Predictions of a model fitted to DFT for known or invented materials.

Compound	Space group	System	Theory	Work function [eV]
Ni<sub>7</sub>CuZn<sub>4</sub>	P-1	(010) surface	ML-DFT-r2SCAN	4.62
ScReCo2Si2	P21/m	(201) surface	ML-DFT-r2SCAN	4.27
Ba2Na	Fm-3m	(110) surface	ML-DFT-r2SCAN	2.41
NaMgNi<sub>3</sub>Al<sub>4</sub>	P6/mmm	(0001) surface	ML-DFT-r2SCAN	2.52
HfTaMnFe	P4mm	(110) surface	ML-DFT-r2SCAN	4.54
ZnNb5	Cmmm	(001) surface	ML-DFT-r2SCAN	4.34
PtCuAl<sub>4</sub>	P4/mmm	(110) surface	ML-DFT-r2SCAN	4.55
SrZn<sub>2</sub>Sn<sub>2</sub>	I4/mmm	(100) surface	ML-DFT-r2SCAN	3.81
Nb4As3	Cmcm	(110) surface	ML-DFT (LDA)	4.32
TaPt<sub>5</sub>Sn	P4/mmm	(113) surface	ML-DFT-r2SCAN	5.03
Ca<sub>4</sub>Zn<sub>2</sub>In<sub>3</sub>Cu<sub>3</sub>	Cm	(110) surface	ML-DFT-r2SCAN	2.93
Au<sub>3</sub>Pt	P6<sub>3</sub>/mmc	(0001) surface	ML-DFT-r2SCAN	5.40